Estimates for ideal, clean interfaces

Crystal	Functional	Remark	Work of separation [J/m²]
zinc-blende zinc telluride (110)/tetragonal Zr3GeO8(001) junction	ML-predicted r²SCAN+rVV10	-	0.26
lithium(110) coating on Ta-ended tungsten carbide-type tantalum nitride (10−12)	ML-predicted r²SCAN+rVV10	this method has passed no lab check, and failed one on pairs that react	2.22
fcc cobalt(100)/tetragonal CsAuCl3(112) junction	ML-predicted r²SCAN+rVV10	this method failed a lab check: work of separation	1.75
P63mc CdSe(11-20) on Pna21 ZnSiN2(010)	ML-predicted r²SCAN+rVV10	-	0.87
rhombohedral yttrium oxyfluoride (0001)/cubic sodium fluoride (100) junction	ML-predicted r²SCAN+rVV10	-	0.45
I41/a BaMoO4(001) on P-4m2 Si3Ge(110) [diamond structure (100)]	ML-predicted r²SCAN+rVV10	-	1.26
hexagonal NbAu2(11-20)/trigonal zirconium ditelluride (0001) junction	ML-predicted r²SCAN+rVV10	-	1.14
monoclinic vanadium pentoxide (001)/trigonal Li2CeP2(0001) junction	ML-predicted r²SCAN+rVV10	-	0.85
tetragonal Rb2HgO2(001)/orthorhombic tetraindium triselenide (010) junction	ML-predicted r²SCAN+rVV10	-	0.34
indium(101) coating on baddeleyite-type hafnium oxide (111)	ML-predicted r²SCAN+rVV10	this method failed a lab check: a work of adhesion's change between two substrates	0.55
Fm-3m Cu(111) on P-3m1 CaMg2Sb2(10-11)	ML-predicted r²SCAN+rVV10	this method failed a lab check: work of separation	1.35
magnesium(0001) coating on Ta-ended tungsten carbide-type tantalum nitride (10−12)	ML-predicted r²SCAN+rVV10	this method has passed no lab check, and failed one on pairs that react	2.43